Values estimated by a neural network for known or invented materials (not calculations):

Within ML-r2SCAN+U+rVV10, LiFe3O2F6 (P-3m1) is found to have a saturation magnetisation μ_0M_s of 0.004 T. FeRu2(P2O7)2 (P-1) was studied in ML-r²SCAN, where its saturation magnetisation μ_0M_s equals 0.084 T. In2IrO6 (P42/mnm) was studied in ML-r2SCAN+rVV10, where its saturation magnetisation μ_0M_s equals 0.003 T. Within ML-r2SCAN+rVV10, YOs2Si2 (I4/mmm) is found to have a saturation magnetisation μ_0M_s of 0.033 T.